CuPd(110) on Sc2Si2O7(110) (thortveitite structure); ML-r2SCAN+rVV10 with HSE06 band edges; φBn 2.3 eV
As–Sb–Te–Se glass (9 at.% As, 13 at.% Sb, 50 at.% Te and 28 at.% Se); an ML model of a learned potential; density 5.4 g/cm³
Cs3Pt2O4 in Cmcm; ML-r2SCAN meta-GGA; electron effective mass m* 18 m₀
BeSnP2 in I-42d, (101) surface, from the bulk band edges; ML-HSE06 hybrid DFT; ionization potential 5.2 eV
cubic Ni(100)/rhombohedral InSe(0001); ML-r2SCAN+rVV10 with HSE06 band edges (remark: this method failed a lab check); φBn 0.4 eV
Ba2Mn8FeO20 in C2/c; ML-r2SCAN meta-GGA; B0 103 GPa
I4mm Pb2ZrTiO6(110) [perovskite (100)] on I-42d CuBSe2(110), fit 2; ML-r2SCAN+rVV10 with HSE06 band edges; valence band offset ΔEv (positive if lower in CuBSe2) -0.7 eV
Ga2O3 in Pbcn, (001) surface; ML-r2SCAN+U; surface energy per unit area 1.6 J m⁻²
La2GaSi3 in Imm2; ML-r2SCAN meta-GGA; shear modulus μ 47 GPa
Sr7Pb3N2 in P-31c; ML-r2SCAN meta-GGA; plasma frequency ωp 1.9 eV
Y2NiPt in Pmc2_1; ML-r2SCAN meta-GGA; plasma frequency ωp 3.5 eV
rhombohedral KPrTe2(0001)/tetragonal SnO2(101) heterointerface; ML-r2SCAN+rVV10 with HSE06 band edges (remark: 4f levels left out); valence band offset ΔEv (positive if lower in SnO2) 3.2 eV
Zr2MnFe in Fm-3m; ML-r2SCAN meta-GGA; plasma frequency ωp 4.8 eV
LuCo4Sn in F-43m; ML-r2SCAN meta-GGA; B0 137 GPa
SrAg2Mn5 in Immm, (1 0 3) slab; an ML model of the study of adsorption in HSE06+D4 (starting from r2SCAN+rVV10's structures); HSE06-D4 adsorption energy of CO -1.6 eV
amorphous Zr68La17Hf15 oxide; ML-r2SCAN+rVV10 (remark: a learned potential made the glass); ΔEf -3.7 eV atom⁻¹